C$_{4}$H$_{14}$Br$_{2}$N$_{2}$ in P2$_{1}$/c, #14, C interstitial, in the growth that favours it most by ML-r2SCAN with HSE06 band edges (remark: further charges may be stable) => defect formation energy with E$_{F}$ halfway between the VBM and CBM 3.43 eV
Nb$_{3}$TaSc$_{4}$O$_{16}$ in Pbam, #55, Ta on the Sc site, in the growth that favours it most by ML-r2SCAN with HSE06 band edges (remark: further charges may be stable) => defect formation energy with E$_{F}$ halfway between the VBM and CBM -2.51 eV
Cu$_{2}$Fe$_{4}$Sr$_{3}$GeS$_{12}$ in P-1, #2, P on the S site by an ML model of the study of a defect (r2SCAN, against HSE06's band edges) (remark: further charges may be stable) => formation energy of the defect with the Fermi level at mid-gap, under growth conditions that favour it 1.78 eV
Ba2CaB2S6 in C2/m, interstitial Cu, in the growth that favours it most by ML-r2SCAN with HSE06 band edges (remark: further charges may be stable) => defect formation energy with E$_{F}$ halfway between the VBM and CBM 0.91 eV
Cu2CdSiTe4 in I-42m, N on Te's site, in the growth that favours it most by ML-r2SCAN+rVV10 with HSE06 band edges (remark: further charges may be stable) => defect formation energy with E$_{F}$ halfway between the VBM and CBM 3.25 eV
SnPb$_{4}$F$_{10}$ in R-3m, #166, F interstitial, in the growth that favours it most by ML-r2SCAN with HSE06 band edges (remark: further charges may be stable) => defect formation energy with E$_{F}$ halfway between the VBM and CBM -0.63 eV
Bi$_{2}$OSe$_{2}$ in P4/nmm, #129, Cr on the Bi site by an ML model of the study of a defect (r2SCAN+rVV10, against HSE06's band edges) (remark: further charges may be stable) => formation energy of the defect with the Fermi level at mid-gap, under growth conditions that favour it 1.87 eV
Zn$_{2}$Mn$_{6}$Ta$_{3}$La$_{3}$Sr$_{6}$O$_{26}$ in P-1, #2, vacancy on the La sublattice, in the growth that favours it most by ML-r2SCAN with HSE06 band edges (remark: further charges may be stable) => defect formation energy with E$_{F}$ halfway between the VBM and CBM -0.35 eV
Sc$_{3}$La$_{3}$Sb$_{2}$O$_{12}$ in Cmc2$_{1}$, #36, O interstitial, in the growth that favours it most by ML-r2SCAN with HSE06 band edges (remark: further charges may be stable) => defect formation energy with E$_{F}$ halfway between the VBM and CBM 0.27 eV
ZrZnN$_{2}$ in I4$_{1}$/amd, #141, Ni on the Zr site, in the growth that favours it most by ML-r2SCAN with HSE06 band edges (remark: further charges may be stable) => defect formation energy with E$_{F}$ halfway between the VBM and CBM 2.68 eV
InBiCa$_{2}$O$_{6}$ in P2$_{1}$/c, #14, Br on the O site, in the growth that favours it most by ML-r2SCAN with HSE06 band edges (remark: further charges may be stable) => defect formation energy with E$_{F}$ halfway between the VBM and CBM 2.21 eV
CaS (calcium monosulfide) in P6$_{3}$mc, #186, C interstitial by an ML model of the study of a defect (r2SCAN, against HSE06's band edges) (remark: further charges may be stable) => formation energy of the defect with the Fermi level at mid-gap, under growth conditions that favour it 4.76 eV
LuAgCu$_{2}$O$_{4}$ in P-3m1, #164, vacancy on the Ag sublattice, in the growth that favours it most by ML-r2SCAN with HSE06 band edges (remark: further charges may be stable) => defect formation energy with E$_{F}$ halfway between the VBM and CBM 0.78 eV
OsK$_{3}$H$_{7}$ in Fmm2, #42, Ge on the K site, in the growth that favours it most by ML-r2SCAN with HSE06 band edges (remark: further charges may be stable) => defect formation energy with E$_{F}$ halfway between the VBM and CBM 2.19 eV
VSe$_{2}$Cl$_{2}$ in P-1, #2, O on the Cl site by an ML model of the study of a defect (r2SCAN+rVV10, against HSE06's band edges) (remark: further charges may be stable) => formation energy of the defect with the Fermi level at mid-gap, under growth conditions that favour it 1.50 eV
CaSiN$_{2}$ (calcium silicon nitride) in Pbca, #61, Ni on the Ca site, in the growth that favours it most by ML-r2SCAN with HSE06 band edges (remark: further charges may be stable) => defect formation energy with E$_{F}$ halfway between the VBM and CBM 1.41 eV
InGa2AlO6 in C2/c, interstitial H by an ML model of the study of a defect (r2SCAN, against HSE06's band edges) (remark: further charges may be stable) => formation energy of the defect with the Fermi level at mid-gap, under growth conditions that favour it 0.07 eV
CuZn2AlSe4 in I-42m, interstitial H, in the growth that favours it most by ML-r2SCAN with HSE06 band edges (remark: further charges may be stable) => defect formation energy with E$_{F}$ halfway between the VBM and CBM 1.99 eV
Cs3AgO in P63/mmc, interstitial O, in the growth that favours it most by ML-r2SCAN with HSE06 band edges (remark: further charges may be stable) => defect formation energy with E$_{F}$ halfway between the VBM and CBM 0.52 eV
ZnCu$_{2}$SiSe$_{2}$S$_{2}$ in C2, #5, Al on the Si site, in the growth that favours it most by ML-r2SCAN with HSE06 band edges (remark: further charges may be stable) => defect formation energy with E$_{F}$ halfway between the VBM and CBM 0.11 eV
AgInSe$_{2}$ (AISe) in I-42d, #122, Ru on the Se site, in the growth that favours it most by ML-r2SCAN+rVV10 with HSE06 band edges (remark: further charges may be stable) => defect formation energy with E$_{F}$ halfway between the VBM and CBM 3.58 eV
IrSrBa$_{2}$O$_{6}$ in C2/m, #12, Sr interstitial, in the growth that favours it most by ML-r2SCAN with HSE06 band edges (remark: further charges may be stable) => defect formation energy with E$_{F}$ halfway between the VBM and CBM 2.96 eV
GaCdPS in P3m1, #156, P interstitial, in the growth that favours it most by ML-r2SCAN+rVV10 with HSE06 band edges (remark: further charges may be stable) => defect formation energy with E$_{F}$ halfway between the VBM and CBM 2.60 eV
o-hafnium dioxide in Pca2$_{1}$, #29, vacancy on the Hf sublattice, in the growth that favours it most by ML-r2SCAN with HSE06 band edges (remark: further charges may be stable) => defect formation energy with E$_{F}$ halfway between the VBM and CBM 1.64 eV
CdAg$_{2}$SiTe$_{4}$ in I-42m, #121, Te on the Si site, in the growth that favours it most by ML-r2SCAN+rVV10 with HSE06 band edges (remark: further charges may be stable) => defect formation energy with E$_{F}$ halfway between the VBM and CBM 1.42 eV
Li$_{8}$PbO$_{6}$ (octalithium plumbate) in R-3, #148, N on the O site, in the growth that favours it most by ML-r2SCAN with HSE06 band edges (remark: further charges may be stable) => defect formation energy with E$_{F}$ halfway between the VBM and CBM 4.89 eV
RuVAs in F-43m, #216, O on the As site, in the growth that favours it most by ML-r2SCAN with HSE06 band edges (remark: further charges may be stable) => defect formation energy with E$_{F}$ halfway between the VBM and CBM 5.45 eV
MnTiO$_{3}$ (manganese metatitanate) in P4mm, #99, Be on the Ti site, in the growth that favours it most by ML-r2SCAN with HSE06 band edges (remark: further charges may be stable) => defect formation energy with E$_{F}$ halfway between the VBM and CBM 0.65 eV
BeAl2GeO6 in Pnma, Al on Be's site, in the growth that favours it most by ML-r2SCAN with HSE06 band edges (remark: further charges may be stable) => defect formation energy with E$_{F}$ halfway between the VBM and CBM 0.38 eV
CaSrGe in Pnma, #62, Fe interstitial by an ML model of the study of a defect (r2SCAN+rVV10, against HSE06's band edges) (remark: further charges may be stable) => formation energy of the defect with the Fermi level at mid-gap, under growth conditions that favour it 1.93 eV
Al4CO4 in Cmc21, Mg on Al's site, in the growth that favours it most by ML-r2SCAN with HSE06 band edges (remark: further charges may be stable) => defect formation energy with E$_{F}$ halfway between the VBM and CBM 2.65 eV
norsethite barium magnesium carbonate in R-3c, #167, Co on the Mg site, in the growth that favours it most by ML-r2SCAN with HSE06 band edges (remark: further charges may be stable) => defect formation energy with E$_{F}$ halfway between the VBM and CBM 0.19 eV